ML estimates for possibly hypothetical materials

ScTi$_7$Nb$_8$Ru$_{16}$ (110) (Fm$\bar{3}$m, #225) / ML-DFT (r2SCAN) / electron work function 4.42 eV
rock-salt NbN (100)/LiNbO$_2$ (0001) / ML-r2SCAN+rVV10 with HSE06 band edges (remark: this method failed a lab check) / Schottky barrier to the conduction band 2.12 eV
Si$_{26.7}$Ge$_{8.5}$B$_{1.9}$O$_{42.1}$N$_{20.8}$ glass / ML-r2SCAN+rVV10 (remark: a learned potential made the glass) / E 104 GPa
WO$_3$ (001)/Ba$_2$ZrO$_4$ (001) heterojunction / ML-r2SCAN+rVV10 with HSE06 band edges / valence-band edge of WO$_3$ above that of Ba$_2$ZrO$_4$ -1.60 eV
amorphous Ge48S52 / ML-r2SCAN+D3 (remark: a learned potential made the glass) / ΔE$_f$ -0.19 eV/atom
TlC$_2$Nb$_7$O$_6$ (P$\bar{1}$, #2) / ML-hybrid DFT (HSE06) / estimated VBM–CBM gap 0.00 eV
MgTiSiOs (P-62c), (11-22) surface / ML-r2SCAN+rVV10 / specific surface energy 1.98 J/m²
Ba$_4$RhTaO$_8$ (Cmmm, #65) / ML-DFT (r2SCAN) / hole mass 2.63 m_e